Estimates for ideal, clean interfaces

According to surrogate r2SCAN+rVV10, the fcc Pt(100)/orthorhombic FeB(110) interface has an ideal work of separation of 4.6 J/m2.